Estimates for ideal, clean interfaces

R-3c Ti2O3(0001) on Fm-3m ScS(100) by ML-r²SCAN+rVV10 -> work of separation 1.2 J/m²